A fitted model's guesses for possibly hypothetical materials.

Crystal & Space group & Case & Method & Remark & Result \\
\hline
V8Si14P2O49 & Pca2_1 & - & ML-r²SCAN+U & - & conduction-band effective mass 30 m0 \\
ordered CoSiMo0.5W0.5 & P422 & - & ML-r²SCAN & - & predicted band-gap energy 0.00 eV \\
IrPS & P2_13 & - & ML-HSE & - & high-frequency dielectric constant 11.8 \\
Sr2TmVO6 & P21/c & - & ML-r²SCAN and HSE06 & - & static dielectric constant 60.8 \\
YSF(10-10) (P6_3/mmc)/Cu3VS4(110) (P-43m) heterointerface & - & - & ML-r²SCAN+rVV10 with HSE06 band edges & - & VBO (YSF − Cu3VS4) -1.64 eV \\
Sc2AgSn & Fm-3m & - & ML-r²SCAN & - & ΔE_f -0.48 eV/atom \\
LaGaO3(110) (Pnma)/MoTe2(0001) (P6_3/mmc) heterointerface & - & - & ML-r²SCAN+rVV10 with HSE06 band edges & - & VBO (LaGaO3 − MoTe2) -2.11 eV \\
Rb2AgO(NO3) & Pca2_1 & - & ML-r²SCAN & - & ΔE_f -0.92 eV/atom \\
Pr5Si2O8(SeO3)3F & P-1 & N on O's site, in the growth that favours it most & ML-r²SCAN with HSE06 band edges & further charges may be stable & formation energy for E_F in the middle of the band gap 3.23 eV \\
TmCuGe & P-62m & neutral v_Ge center, Ge-rich & ML-r²SCAN & - & ΔE_f 2.90 eV \\
BaCaHgAs2 & Cmc2_1 & - & ML-r²SCAN+rVV10 & - & ΔE_f -1.10 eV/atom \\
NiAuTe & P1 & - & ML-r²SCAN+rVV10 & - & predicted band-gap energy 0.00 eV \\
Pr4B4O11F2 & C2/c & - & ML-r²SCAN & - & compression modulus 140 GPa \\
TaBe3Te2Rh2 & I4/mcm & - & ML-r²SCAN & - & compression modulus 44.0 GPa \\
CdCN2(01-12) (R-3m)/Ga2O3(100) (C2/m) interface & - & - & ML-r²SCAN+rVV10 & this method failed a lab check & W_sep 0.74 J/m2 \\
BeSe(110) (F-43m) contacted by Ir(100) (Fm-3m), fit 2 & - & - & ML-r²SCAN+rVV10 with HSE06 band edges & this method failed a lab check & n-type Schottky barrier 1.57 eV \\
C7H13CoN12 & P-1 & temperature: 300 & ML-r²SCAN+rVV10 & - & isotope-pure κ_ph at room temperature, averaged over directions (BTE, r2SCAN) 1.93 W m-1 K-1 \\
NaSr3SiS3 & P-1 & - & ML-r²SCAN+rVV10 & - & G-modulus 25.5 GPa \\
RaCa3Ti4O12 & P4/mmm & neutral Ti vacancy, Ti-rich & ML-r²SCAN & - & ΔE_f 13.86 eV \\
SrGa4Se7 & Pmn21 & Ga vacancy & ML-DD-RSH-CAM & further charges may be stable & acceptor level (0/1-) above E_v 1.14 eV \\
Zr5Ge3 on AlGaAs2(110) & - & - & ML-r²SCAN with HSE06 band edges & this method failed a lab check & n-type Schottky barrier 0.71 eV \\
amorphous S35Sb13Te34Se18 & - & - & ML-r²SCAN+rVV10 & a learned potential made the glass & Young's modulus 17.5 GPa \\
Ba4SrAg & P4/mmm & - & ML-r²SCAN & - & ΔE_f -0.08 eV/atom \\
PtZn contact on β-Ga2O3(100) & - & - & ML-r²SCAN with HSE06 band edges & this method failed a lab check & n-type Schottky barrier 0.51 eV \\